Machine-learning estimates, not calculations

1. Fm-3m Co2FeAl(110) on Ia-3 Sc2O3(110): ML-estimated r2SCAN+rVV10 (remark: this method failed a lab check: work of separation) work of separation per unit area 1.1 J/m2
2. Fm-3m ThN(111) on P-3m1 SrMg2Bi2(0001): ML-estimated r2SCAN+rVV10 (remark: this method failed a lab check: work of separation) work of separation per unit area 1.3 J/m2
3. rhombohedral Y6WO12(01-12)/enargite Cu3AsS4(110): ML-estimated r2SCAN+rVV10 work of separation per unit area 0.9 J/m2
4. cubic TbHg(100)/α-Ti3AlC2(0001): ML-estimated r2SCAN+rVV10 work of separation per unit area 3.2 J/m2
5. monoclinic TiS3(001)/zinc-blende BeTe(110): ML-estimated r2SCAN+rVV10 work of separation per unit area 0.2 J/m2
6. bcc Cr(100)/monoclinic MnPS3(001): ML-estimated r2SCAN+rVV10 (remark: this method failed a lab check: work of separation) work of separation per unit area 2.3 J/m2
7. hexagonal NiAs(10-11)/TiSi2(111) [Fddd]: ML-estimated r2SCAN+rVV10 work of separation per unit area 2.7 J/m2
8. C2/m Pt3Si(110) on P4/mmm TiAl(101): ML-estimated r2SCAN+rVV10 work of separation per unit area 4.6 J/m2